Machine-learning estimates, not calculations

crystal; theory; remark; work of separation [J/m²]
Co2Si(001)/VB2(10-12) interface; ML-predicted r²SCAN+rVV10; -; 4.13
I-4 Zr3Te(101) on Fm-3m YH2(111); ML-predicted r²SCAN+rVV10; -; 1.45
Zr5Ge3(10-10)/hexagonal MoS2(0001) interface; ML-predicted r²SCAN+rVV10; this method failed a lab check: work of separation; 1.91
TiAl(101) on TaSi2(10−11) (C40 structure); ML-predicted r²SCAN+rVV10; this method has passed no lab check, and failed one on pairs that react; 3.38